Surrogate-model predictions for materials that may not exist (not first-principles results):

Calculations on TlLa(SeO3)2 (space group C2/c) with ML-r2SCAN meta-GGA yield a vibrational free energy (100 K) of 51.2 meV/atom.
Calculations on ZnSe2O7 (space group P21) with ML-r2SCAN meta-GGA yield a vibrational free energy (100 K) of 71.3 meV/atom.
Calculations on CsK2AgBr4 (space group Cmcm) with ML-r2SCAN+rVV10 yield a vibrational free energy (100 K) of 3.5 meV/atom.
Calculations on RbSr<sub>3</sub>In<sub>6</sub>Sb<sub>2</sub>S<sub>4</sub>O<sub>12</sub> (space group Cm) with ML-r2SCAN+rVV10 yield a vibrational free energy (100 K) of 44.7 meV/atom.
Calculations on Cs<sub>4</sub>Cu<sub>2</sub>Ni<sub>3</sub>Pd<sub>3</sub>F<sub>22</sub> (space group Imma) with ML-r2SCAN+U yield a vibrational free energy (100 K) of 40.0 meV/atom.
With ML-r2SCAN+rVV10, we obtain for TeSb<sub>2</sub>Se<sub>4</sub> (space group R3m) a vibrational free energy (100 K) of 11.3 meV/atom.
With ML-r2SCAN meta-GGA, we obtain for SrCo(TeO<sub>3</sub>)<sub>2</sub> (space group C2/c) a vibrational free energy (100 K) of 54.2 meV/atom.
Calculations on LiCu<sub>5</sub>I<sub>6</sub> (space group C2) with ML-r2SCAN+rVV10 yield a vibrational free energy (100 K) of 10.1 meV/atom.
With ML-r2SCAN meta-GGA, we obtain for ordered Rb<sub>1.5</sub>Na<sub>0.5</sub>SeO<sub>3</sub> (space group P-3m1) a vibrational free energy (100 K) of 44.2 meV/atom.
Calculations on Ca2GdOsO6 (space group P21/c) with ML-r2SCAN+U yield a vibrational free energy (100 K) of 57.4 meV/atom.
With ML-r2SCAN meta-GGA, we obtain for Rb<sub>3</sub>Ba<sub>10</sub>Cu<sub>2</sub>Nb<sub>15</sub>O<sub>50</sub> (space group P2/m) a vibrational free energy (100 K) of 56.1 meV/atom.
Calculations on Sc<sub>2</sub>V<sub>4</sub>Ga<sub>3</sub>C<sub>3</sub> (space group C2/c) with ML-r2SCAN meta-GGA yield a vibrational free energy (100 K) of 57.7 meV/atom.